{"compound": "C2/m CuAl(11-2) on Fm-3m SrF2(110)", "method": "ML-r2SCAN+rVV10", "remark": "this method failed a lab check", "work of separation [J/m²]": 0.82}
{"compound": "ScGe₂(010) [Cmcm] grown on NiAl(110) [Pm3̄m]", "method": "ML-r2SCAN+rVV10", "remark": "this method failed a lab check", "work of separation [J/m²]": 2.70}
{"compound": "I4/mmm In(101) on R-3c NaNO3(0001)", "method": "ML-r2SCAN+rVV10", "remark": "this method failed a lab check", "work of separation [J/m²]": 0.25}
{"compound": "Cmcm Gd3NbO7(100) on P63/mmc Ho(10-11)", "method": "ML-r2SCAN+rVV10", "remark": "this method failed a lab check", "work of separation [J/m²]": 2.51}
{"compound": "Sr₃SnO(100) [Pm3̄m] grown on Pt(100) [Fm3̄m], coincidence cell 4", "method": "ML-r2SCAN+rVV10", "remark": "this method failed a lab check", "work of separation [J/m²]": 3.18}
{"compound": "Ir₂Si(100) [Pnma] grown on MgCl₂(0001) [P3̄m1]", "method": "ML-r2SCAN+rVV10", "remark": "this method failed a lab check", "work of separation [J/m²]": 0.41}
{"compound": "AgCl(110) [Fm3̄m] grown on PbZrO₃(100) [Pbam]", "method": "ML-r2SCAN+rVV10", "remark": "this method failed a lab check", "work of separation [J/m²]": 0.81}
{"compound": "Ag₃Sn(100) [Pmmn] grown on FeSe₂(101) [Pnnm]", "method": "ML-r2SCAN+rVV10", "remark": "this method failed a lab check", "work of separation [J/m²]": 1.01}
{"compound": "Al(111) [Fm3̄m] grown on Ti₃AlC₂(0001) [P6₃/mmc], coincidence cell 2", "method": "ML-r2SCAN+rVV10", "remark": "this method failed a lab check", "work of separation [J/m²]": 3.70}
{"compound": "HfO₂(010) [Pbca] grown on LaOCl(001) [P4/nmm], coincidence cell 2", "method": "ML-r2SCAN+rVV10", "remark": "this method failed a lab check", "work of separation [J/m²]": 0.90}
{"compound": "Al(100) [Fm3̄m] grown on CsPbCl₃(110) [Pm3̄m], coincidence cell 2", "method": "ML-r2SCAN+rVV10", "remark": "this method failed a lab check", "work of separation [J/m²]": 0.38}
{"compound": "Cu₂MgSiSe₄(010) [Pmn2₁] grown on InSbS₃(001) [Pnma]", "method": "ML-r2SCAN+rVV10", "remark": "this method failed a lab check", "work of separation [J/m²]": 0.30}